Machine-learning estimates, not calculations

Compound & Symmetry & System & Functional & Result \\
\hline
monoclinic HfO2 & - & As on Hf's site next to C on O's site & ML-estimated HSE06 & association energy for As_Hf(+1) + C_O(+4) → As_Hf–C_O(+5) 1.4 eV \\
3C-SiC & F-43m & nearest-neighbor pair of an extra, interstitial beryllium atom and an arsenic atom occupying a silicon site & ML-estimated HSE06 & pair binding energy (As_Si(+1) + Be_i(0) → As_Si–Be_i(+1)) 0.16 eV \\